# Output of a DFT surrogate for known or invented materials

Cs2PbUS4 (space group P2/m), at 300 K by ML-r²SCAN+rVV10 -> isotopically pure lattice thermal conductivity 1.35 W/(m·K)
SiB5CP5 (space group P3m1) by ML-r²SCAN+rVV10 -> heat of formation -0.40 eV atom⁻¹
Ba2Ti4O9F2 (space group C2/m), F vacancy, in the growth that favours it most by ML-r²SCAN with HSE06 band edges (remark: further charges may be stable) -> E_form (EF at midgap) -1.22 eV
Mg7BeAl4Sb4N16 (space group Pmn2_1) by ML-r2SCAN meta-GGA -> heat of formation -0.82 eV atom⁻¹